| crystal | theory | remark | density [g/cm³] |
|---|---|---|---|
| amorphous Cu0.58Zr0.32Sr0.1 alloy | ML-r²SCAN | a learned potential made the glass | 6.7 |
| amorphous Al66Ti15S11Ge8 oxide | ML-r²SCAN+rVV10 | a learned potential made the glass | 3.3 |